Rough figures, taken from calculations and perturbed at random.

The approximate r²SCAN+rVV10 value of the work per unit area to separate the interface into two free surfaces for LaMg₂(110)/aluminum antimonide (110) (remark: this method failed a lab check: work of separation) is 1.48 J m-2.
The approximate r²SCAN+rVV10 result for the work per unit area to separate the interface into two free surfaces of P63/mmc Ti2GaC(0001) on P63/mmc K3Bi(0001) (remark: this method failed a lab check: work of separation) is 0.95 J m-2.
The predicted work per unit area to separate the interface into two free surfaces for arsenic(0001)/Ti₅Te₄(100), using approximate r²SCAN+rVV10, is 0.4 J m-2.
Approximate r²SCAN+rVV10 puts the work per unit area to separate the interface into two free surfaces for Ta₃B₂(100)/LaAsTe(001) (remark: this method failed a lab check: work of separation) at 2.17 J m-2.
The value we adopt for the approximate r²SCAN+rVV10 work per unit area to separate the interface into two free surfaces of P6/mmm NdGa2(10-12) on R-3c AlF3(11-20) (remark: this method failed a lab check: work of separation) is 0.52 J m-2.
For a system consisting of cubic zinc sulfide (110)/Sr₂SnS₄(100), the approximate r²SCAN+rVV10 work per unit area to separate the interface into two free surfaces is about 0.69 J m-2.
Estimated work per unit area to separate the interface into two free surfaces for Pd₄Se(100)/copper aluminum disulfide (101) (remark: this method failed a lab check: work of separation) (approximate r²SCAN+rVV10): about 1.85 J m-2.
